The numbers that follow are not calculations or measurements: all are machine-learned estimates of what the specified method would give. Some random noise has been added.

ML-predicted DFT-HSE06 predicts the association energy (energy cost of separating the pair) for neutral defects for a complex of substitutional manganese on the germanium site and substitutional vanadium on the germanium site in zinc-blende Si₀.₅Ge₀.₅ (chemically ordered alloy) to be 1.3 eV.
The table lists the ML-predicted DFT-r2SCAN work of separation for In(101) on TaN(110) (rock salt structure) with an amount of C equivalent to 0.73 ML trapped beneath the film (remark: not checked against measurements) as about 1.6 J/m^2.
Entry for NbN(110) (rock salt structure) coated with Cr(110), with 7.3 atoms of O per square nanometre at the boundary (remark: this method has passed no lab check, and failed one on pairs that react): ML-predicted r2SCAN+rVV10 relaxed work of separation = 2.11 J/m^2.
At the ML-predicted DFT-HSE06 level, the cluster binding energy (isolated neutral vacancy and dopants minus the neutral cluster) for a dopant-vacancy complex of composition GePV in Si is 2.3 eV.
The ML-predicted DFT-HSE06 number for the trap binding energy (last interstitial only, all species neutral, positive if trapped) of Ni at an interstitial site added to a vacancy whose nearest neighbours include three Sb in diamond-cubic Ge (Fd-3m) is 2.4 eV.
The ML-predicted DFT-HSE06 number for the binding energy (positive if they attract) (between neutral defects) of a vacancy of P next to Cr on Ga's site in zinc-blende GaP (F-43m) is 0.7 eV.
The ML-predicted DFT-HSE06 prediction for the E<sub>bind</sub> (neutral defects, energy released on pairing) of N in an interstitial position adjacent to a substitutional N impurity in diamond-cubic Ge (Fd-3m) is about 2.6 eV.
The entry for an interface between YGe and Si(111) containing the Zn-on-Si substitution (remark: an idealized interface) records the ML-predicted DFT-r2SCAN solute segregation energy (energy with the dopant at its preferred interface site less that with it in the semiconductor) as -2.35 eV.
Based on ML-predicted DFT-HSE06, the binding energy (positive if they attract) (between neutral defects) for a complex of a gold-for-silicon substitution and chromium at an interstitial site in zinc-blende SiGe (ordered alloy phase) is estimated at about 1.4 eV.
At the ML-predicted r2SCAN+rVV10 level, the relaxed film-substrate work of separation for the interface between Ag(001) and TaSi<sub>2</sub>(0001) (C40 structure) containing 8.1 atoms of S per square nanometre (remark: this method has passed no lab check, and failed one on pairs that react) is 1.1 J/m^2.
For Ag(001) deposited over Zr at an areal density of 10.4 nm^-2 on HfSi(111) (FeB structure) (remark: not checked against measurements), the film-substrate work of separation (including relaxation, with the impurity remaining on the surface where it is more stable) expected from ML-predicted DFT-r2SCAN is 2.4 J/m^2.
The ML-predicted r2SCAN+rVV10 functional places the work of separation for Sn(100) bonded to ZnAl<sub>2</sub>O<sub>4</sub>(001) (spinel structure) with B at 9.2 atoms per nm² in between (remark: this method failed a lab check: a work of adhesion's change between two substrates) at 1.3 J/m^2.
Within ML-predicted DFT-r2SCAN, the interfacial work of separation for Mo(110)/SiO<sub>2</sub>(0001) (quartz structure) with 13.4 atoms of H per square nanometre between film and substrate (remark: not checked against measurements) comes to 0.1 J/m^2.
The predicted interface segregation energy for a substitutional In atom at the plane of contact between ScGe (CrB type) and Si(110) (remark: an idealized interface), using ML-predicted DFT-r2SCAN, is -2.1 eV.
